Machine-learning estimates (not first-principles results).

Q: What does ML-r2SCAN+rVV10 give for AlAgLi2As2 in Pmm2, orthorhombic?
A: The isotropic average of the lattice thermal conductivity tensor at room temperature without isotopic disorder (phonon Boltzmann equation, r2SCAN meta-GGA) is 2.3 W/m-K.

Task: estimate the ML-r²SCAN result for Eu(OH)Br in C2/m (at 300 K).
Answer: k_L (no isotope scattering) 1.8 W/m-K

Task: estimate the ML-r2SCAN+rVV10 result for Al8Ba2S13 in Pm, monoclinic (temperature: 300).
Answer: isotropic average of the lattice thermal conductivity tensor at room temperature without isotopic disorder (phonon Boltzmann equation, r2SCAN meta-GGA) 1.0 W/m-K

Q: What does ML-r²SCAN give for HfAg4S4 in I-42m, tetragonal (evaluated at temperature T = 300 K)?
A: The k_L (no isotope scattering) is 0.5 W/m-K.